# Predictions of a model fitted to DFT for real and hypothetical materials

We ran ML-r2SCAN+rVV10 and PBEsol+U on tetragonal BaHo2MnTe5 in P4mm, No. 99 and found that its birefringence magnitude is 0.077.
We ran ML-r2SCAN on monoclinic HfLaN4Y2 in P2/m, No. 10 and found that its theoretical density is 7.85 g/cc.
When triclinic C20H20S2 in P-1, No. 2 is calculated with ML-r2SCAN+rVV10 shifted to the HSE06 gap, the birefringence Δn at 589 nm is 0.55.
We ran ML-r2SCAN on triclinic BiO4Pd2 in P-1, No. 2 and found that its net magnetic moment μ is 0.000 μ_B/atom.
When tetragonal I4OW in I4, No. 79 is calculated with ML-r2SCAN+rVV10 and r2SCAN, the largest effective e31 of a substrate-clamped film is 0.47 C/m2.
When Y4Ru3Au in P4/mmm is calculated with ML-r2SCAN, the interband ε2 at 0.75 eV is 46.1.
We ran ML-r2SCAN on monoclinic CuLa2Si in P2_1/m, No. 11 and found that its lowest energy among non-FM spin configurations, referenced to FM is 2 meV per magnetic atom.
When tetragonal Cd4NiO5 in I4/mmm, No. 139 is calculated with ML-HSE06, the predicted Eg^SOC is 0.96 eV.
When orthorhombic MoO6SnZn in Pbcn, No. 60 is calculated with ML-HSE06, the theoretical density is 6.12 g/cc.
We ran ML-r2SCAN+rVV10 on Ag3TiTe4 in P-43m and found that its stiffness matrix element C44 is 1.1 GPa.
When Rb3Pt4Ga4 in Immm is calculated with ML-r2SCAN, the LSPR quality factor −ε′/ε″ (λ = 633 nm) is 0.23.
When hexagonal GaLa2Ni3 in P6_3/mmc, No. 194 is calculated with ML-r2SCAN, the reflectivity at the dip wavelength is 56.2 %.